Machine-learning estimates, not calculations

With ML-predicted HSE06, we obtain for a substitutional vanadium impurity at the C site neighboring a Si-site vacancy in 4H-SiC (remark: shallow levels aren't counted) a transition level above valence band (-2/-3) of 2.93 eV. Calculations on a single Na interstitial and O occupying one N site on neighbouring sites in β-Si3N4 with estimated HSE06 (remark: shallow levels aren't counted) yield a 0/-2 thermodynamic level (from VBM) of 4.44 eV. Calculations on substitutional Be on the Hf sublattice next to Mg at a Hf site in monoclinic HfO2 with ML-HSE06 (remark: shallow levels aren't counted) yield a transition level above valence band (-2/-4) of 2.2 eV. With estimated HSE06, we obtain for an interstitial Fe atom adjacent to substitutional C on the Si site in α-quartz SiO2 (remark: shallow levels aren't counted) a +2/+1 charge-state transition energy above the VBM of 2.12 eV.